The numbers that follow are not calculations or measurements: all are machine-learned estimates of what the specified method would give. Some random noise has been added.

The short answer is that the ML-predicted HSE06 Eb for neutral defects (positive if bound) for N incorporated on the S sublattice paired with P incorporated on the Zn sublattice in zinc-blende ZnS (F4̄3m) is about 4.3 eV.
Entry for the Pt_{Zn}–Ni_{i} center in cubic ZnTe: ML-predicted HSE06 binding energy (positive if they attract) (between neutral defects) = 1.4 eV.
The short answer is that the ML-predicted HSE06 binding energy (positive if they attract) (between neutral defects) for Cr on the In site paired with Sr on the In site in CuAu-type InGaAs2 (alloy with ordered site occupancy) is 0.4 eV.
Turning to Ta on Si's site next to interstitial Cr in 4H-SiC (P63mc), the ML-predicted HSE06 association energy (neutral pair from neutral constituents, positive = bound) amounts to about 1.7 eV.
If ML-predicted HSE06 is used for the (Cu_i + Va_N) complex in boron nitride (F-43m), the resulting Eb (neutral defects, energy cost of separating the pair) is 8.10 eV.
Modelling a complex of sulfur at an interstitial site and hafnium at an interstitial site (S_i–Hf_i) in zinc-blende ZnSe (F-43m, no. 216) with ML-predicted HSE06, one finds that the binding energy (positive if they attract) (between neutral defects) is 3.10 eV.
Based on ML-predicted HSE06, the binding energy (positive if they attract) (between neutral defects) for Cd_Sr–Mn_i in antiferrodistortive SrTiO3 is estimated at 2.2 eV.
Question: For Cl on F's site next to Pt on Ca's site in CaF2 (Fm-3m), what is the pairing energy for neutral pair from neutral constituents (> 0 is attractive) in ML-predicted HSE06? Answer: 1.1 eV.
For the binding energy Eb (neutral pair from neutral constituents, > 0 is attractive) of the Li interstitial adjacent to the Nb interstitial in α-quartz GeO2, ML-predicted HSE06 yields about 1.22 eV.
Modelling a pair of adjacent defects in ML WS2 comprising substitutional Ba on the W site and a vacancy left by a missing S atom with ML-predicted HSE06, one finds that the pair binding energy (neutral charge states, negative if unbound) is 3.2 eV.
